Surrogate-model predictions

Formula & Symmetry & Case & Theory & Remark & Transition level above valence band (+1/0) [eV] \\
\hline
HfO2 & Pca21 & Cd atom occupying a Hf site paired with a Cu_Hf substitution & ML-predicted HSE06 & shallow levels aren't counted & 0.66 \\